Estimates, from a fitted model

ML-estimated characteristic Debye temperature [K]:
Ti5Ge2Al: 467
MnSi2B2O8: 740
K3ZrBi5 [P63/mcm]: 126
LaFe4Si12: 665
Ni2CeP2: 376
Bi2Rh3.15Cr0.35S2: 207
Ta3B2Rh2W14: 339
trigonal CuIr2Te3.95S0.05 [P-3m1, No. 164]: 160
Fe5.6Co1.4Se8: 225
RbMn2S2: 237
tetragonal CoSnCe [P4/nmm, No. 129]: 256
LaFeB0.25As0.75O0.85: 312
ZrSc1.4S0.015Se0.485: 315
Co4Si3C: 586
YbAsPt: 207